Ti2CuZn5(102) surface [I4/mmm] / ML-DFT (r2SCAN) / adsorption energy of H by r2SCAN -0.78 eV
La2PdCu3Sb4(111) surface [P-4m2] / ML-RPBE / adsorption energy of C by RPBE 3.72 eV
Cu6FeO8 [Fm-3m], (111) surface / ML-BEEF-vdW, on RPBE's structures / adsorption energy of OOH by BEEF-vdW 3.77 eV
ZrTcS2O2(120) surface [P2/m] / an ML model of the study of adsorption in HSE06+D4 (starting from r2SCAN's structures) / adsorption energy of O by HSE06+D4 1.15 eV
Ti6In4Fe5Si4N6(001) surface [P4/mmm] / ML-RPBE / adsorption energy of OH by RPBE 0.06 eV
Y2Te3(012) surface [Fddd] / an ML model of the study of adsorption in HSE06+D4 (starting from r2SCAN+rVV10's structures) / adsorption energy of S by HSE06+D4 -0.45 eV
FeCuC [R-3m], (10-14) surface / ML-DFT (r2SCAN) / adsorption energy of O by r2SCAN 0.05 eV
Yb6Ga4Fe23Ni3(10-1) surface [P21/m] / ML-RPBE / adsorption energy of H by RPBE -0.61 eV